Properties predicted by machine learning for known or invented materials (not calculations):

When V₂KRbTl₂O₇ [C2/m, no. 12] is calculated with ML-r²SCAN, the ρ_calc is 5.2 g/cm³.

We ran ML-r2SCAN+rVV10 on CoB2 [P6/mmm] and found that its ρ_calc is 6.0 g/cm³.

We ran ML-r²SCAN on Ti2VPd [P4/mmm] and found that its ρ_calc is 6.9 g/cm³.

We ran ML-r2SCAN+rVV10 on WMo3Se2S6 [P-6m2] and found that its ρ_calc is 6.2 g/cm³.

We ran ML-r²SCAN on Nb₃CaBa₄O₁₂ [Im-3m, no. 229] and found that its ρ_calc is 6.1 g/cm³.

We ran ML-r²SCAN on La10TiGa3Ge2Ir10 [Pmm2] and found that its ρ_calc is 11 g/cm³.

When HfY₂RbSbS₇ [Imma, no. 74] is calculated with ML-r²SCAN, the ρ_calc is 4.0 g/cm³.

When LaYCrO6 [P-31c] is calculated with ML-r²SCAN, the ρ_calc is 5.1 g/cm³.